## a-Si0.9Ca0.1O1.9/4H-SiC interface
ML-r2SCAN with hybrid band edges results
remark: a learned potential made the glass; this method failed a lab check
ΔEc (insulator relative to the semiconductor): 2.8 eV